Output of a DFT surrogate for possibly hypothetical materials (not simulated directly):

Co2V2Mo3 (C2/m)
functional: ML-r2SCAN
plasma frequency: 3.5 eV

Ba12Zn2Co6O25 (C2/m)
functional: ML-r2SCAN+U
E_form: -2.2 eV atom⁻¹

SrRh2Cu4 (I4/mmm)
functional: ML-r2SCAN
predicted band-gap energy: 0.0 eV

AlBiO₃ (Pcca), Bi-site Li
functional: an ML model of the study of a defect (r2SCAN, against HSE06's band edges)
remark: further charges may be stable
defect formation energy at mid-gap under the most favorable growth conditions: 1.6 eV

Ga₄WTa₅ (Cmmm)
functional: ML-r2SCAN+rVV10
E_form: -0.2 eV atom⁻¹

Ag₃Ni₅(0001) surface (P6₃/mcm)
functional: ML-r2SCAN
workfunction: 4.4 eV

amorphous Ge0.7Al0.3O1.85 on monolayer MoS2
functional: ML-r2SCAN with hybrid band edges
remark: a learned potential made the glass; this method failed a lab check
CBO (insulator relative to the semiconductor): 0.9 eV

interface between AuZn and H-terminated diamond(110)
functional: ML-r2SCAN with HSE06 band edges
remark: this method failed a lab check
Schottky barrier height for electrons: 4.9 eV

NpBi₆O₁₂(32̄1̄2) surface (R3̄)
functional: ML-r2SCAN+rVV10
surface energy γ: 0.5 J/m^2

non-crystalline Si₀.₆₄Pb₀.₂₆B₀.₁O₁.₆₉
functional: ML-r2SCAN+rVV10
remark: a learned potential made the glass
Young modulus: 45 GPa

amorphous Y59Sb38Al3 oxide
functional: an ML model of a learned potential
density (d): 4.9 g/cm^3

In0.8125Al0.1875As0.0625P0.9375/AlSb on InP(001)
functional: ML-HSE06 + SOC
remark: this method failed a lab check
VBO (first layer relative to the second layer): -0.9 eV

amorphous Si54Al38Ti8 oxynitride with 27% N
functional: ML-r2SCAN
remark: a learned potential made the glass
energy of formation per atom: -2.4 eV atom⁻¹

Pt₃Ti (P6₃/mmc), neutral vacancy on the Pt sublattice, platinum-rich environment
functional: ML-r2SCAN
energy of formation: 1.7 eV

Ca2Mg4VCd4S11 (R3m)
functional: ML-HSE06
predicted band-gap energy: 2.0 eV

Ga₃PtZr₃ (C2/m)
functional: ML-r2SCAN
E_form: -0.8 eV atom⁻¹

CdFrBAs₂(100) surface (Pnma)
functional: ML-r2SCAN+rVV10
surface energy γ: 0.3 J/m^2

interface of InAsP (50% P) with InGaP (93.75% In), strained to InP (001)
functional: ML-HSE06 + SOC
remark: this method failed a lab check
VBO (first layer relative to the second layer): 0.3 eV

Co5(HPO4)2(PO4)2·4H2O (C2/c)
functional: ML-HSE06
predicted band-gap energy: 4.7 eV

La₆Ge₂PN(102̄) surface (P2₁/c)
functional: ML-r2SCAN
workfunction: 2.6 eV

RuMo₁₀Co₃V₁₂AlHf (F4̄3m)
functional: ML-r2SCAN
E_form: -0.2 eV atom⁻¹

amorphous Sc2Zr2O7 on InGaSb2
functional: ML-r2SCAN with hybrid band edges
remark: a learned potential made the glass; this method failed a lab check
CBO (insulator relative to the semiconductor): 2.7 eV

MgHg2Se3 (Imm2), Li on Mg's site
functional: ML-HSE06
remark: further charges may be stable
(0/-) acceptor level above the valence band: 0.0 eV

ZnAu₂SiTeS₃(230) surface (Pmn2₁)
functional: ML-r2SCAN
surface energy γ: 0.2 J/m^2